Crystal	Space group	Method	Remark	Highest zone-center phonon [cm-1]
monoclinic SrZrAs₂O₈	C2/m	ML-DFT-r2SCAN	without LO-TO splitting	953
tetragonal tribasic sodium phosphate	P4̄2₁c	ML-r2SCANh	without LO-TO splitting	1078
monoclinic Rb₂H₂Te	C2/c	ML-DFT-r2SCAN	without LO-TO splitting	2139
trigonal Ti₄Ag₂Sb₂PdPt₄Pb	P3	ML-DFT-r2SCAN	without LO-TO splitting	251
Mg5FeH6C5N2O11	P21	ML-r2SCAN+rVV10	without LO-TO splitting	3308
tetragonal Li₂Zr₃Pt₂SiIn₃	I4̄m2	ML-HSEsol	without LO-TO splitting	457
monoclinic Cs₂CaGe₃Mo₂S₈	P2₁	ML-HSEsol	without LO-TO splitting	446
SrGe12Ir2Pt2	P-4m2	ML-DFT-r2SCAN	without LO-TO splitting	259
tetragonal CrY₃Sr₃Ge₉	I4mm	ML-DFT-r2SCAN	without LO-TO splitting	252
cubic Ta₂Sc₂Sr₃BaO₁₂	Pn3̄	ML-DFT-r2SCAN	without LO-TO splitting	849
monoclinic Cu₄InSr₄O₈	P2/m	ML-DFT-r2SCAN	without LO-TO splitting	685
monoclinic V₄Ta₂Ti₃C₆	C2/m	ML-DFT-r2SCAN	without LO-TO splitting	737
CsBe9CN13	P212121	ML-DFT-r2SCAN	without LO-TO splitting	1712
trigonal Be₄LiP₃	P3m1	ML-DFT-r2SCAN	without LO-TO splitting	648
tetragonal ReBa₃N₄H	I4/mcm	ML-r2SCANh	without LO-TO splitting	1433
cubic InKCl₂	F4̄3m	ML-r2SCAN+rVV10	without LO-TO splitting	174